Q: What does ML-DFT-r2SCAN give for pyrochlore In₂Ru₂O₇?
A: The rms Fermi velocity is 1.8 ×10⁵ m/s.

Task: estimate the ML-DFT-r2SCAN result for Mg₂Pt₂As [C2/c, monoclinic].
Answer: rms Fermi velocity 5.7 ×10⁵ m/s

Task: estimate the ML-DFT-r2SCAN result for Sc3SnTe2 [Immm].
Answer: rms Fermi velocity 5.7 ×10⁵ m/s

Task: estimate the ML-DFT-r2SCAN result for Sr₇La₄In₃₆Ga₂Cu₁₄ [Immm, orthorhombic].
Answer: rms Fermi velocity 5.7 ×10⁵ m/s